Predictions of a model fitted to DFT for real and hypothetical materials (not simulated directly)

intermetallic Sc2Mn3Co (C2/m, #12) by ML-DFT-r2SCAN → ωp,max 2.76 eV
SrHgO2 (strontium mercury oxide) (P4_2/m, #84) by ML-r2SCAN+rVV10 and r2SCAN → sum of IR intensities 1651 km/mol
Ta3Al4Ge2 (C2) by ML-DFT-r2SCAN → Im ε_inter at ħω = 3 eV 17.7
La2Rh3AgGe4 (P-4m2) by ML-DFT-r2SCAN → ωp,max 4.66 eV